1. orthorhombic Ni$_{3}$B(010)/cubic Pd$_{3}$Sn(111) junction: ML-r2SCAN+rVV10 (remark: this method failed a lab check) ideal work of separation 3.69 J/m^2
2. tetragonal CuAlS$_{2}$(110)/rhombohedral Ni$_{3}$S$_{2}$(01-12) junction, lattice match 4: ML-r2SCAN+rVV10 (remark: this method failed a lab check) ideal work of separation 1.13 J/m^2
3. CrB-type NiB(010)/α-BiNbO$_{4}$(010) junction: ML-r2SCAN+rVV10 (remark: this method failed a lab check) ideal work of separation 0.60 J/m^2
4. Ge$_{3}$V (#44): ML-DFT-r2SCAN intraband plasma frequency 3.15 eV
5. amorphous SiO$_{2}$/HfO$_{2}$ interface modified by an oxide layer of 50 at.% Nb and 50 at.% Y on a cation basis: ML-DFT-r2SCAN (remark: a learned potential made the glass; this method failed a lab check; the HfO2 is largely crystalline) ΔV$_{th}$ -0.198 V
6. amorphous Mg61Ta33Ba6 oxide: ML-r2SCAN with HSE06's shift (remark: a learned potential made the glass; this method failed a lab check) predicted Tauc gap energy E$_{T}$ 5.07 eV
7. single-layer GeS contacted by Al(110): ML-r2SCAN+rVV10 with HSE06 band edges (remark: this method failed a lab check) n-type SBH 0.88 eV
8. Ba2As2Se6 (P-1): ML-r2SCAN+rVV10 predicted band-gap energy 1.47 eV
9. Ca$_{2}$CeHfO$_{6}$ (#14), V$_{\mathrm{O}}^{0}$ defect, O-rich: ML-PBE0 ΔE$_{f}$ 5.42 eV
10. AcNd2Cu3Bi6 (I4/mmm), Ac and Cu on each other's sites, charge: 0: ML-r2SCAN+rVV10 formation energy of a pair of neighbouring anti-site defects 3.67 eV
11. Co$_{4}$Cu$_{3}$O$_{12}$Ta (#204): ML-r2SCAN+U+rVV10 formation energy per atom -1.36 eV atom⁻¹
12. AlAu$_{2}$Ga (#123): ML-DFT-r2SCAN shear modulus of elasticity 19.1 GPa